Estimates for ideal, clean interfaces

| Compound | Method | Work of separation [J/m²] |
|---|---|---|
| tetragonal Ba4As2O(101)/orthorhombic Al4CO4(110) interface | estimated r2SCAN+rVV10 | 0.98 |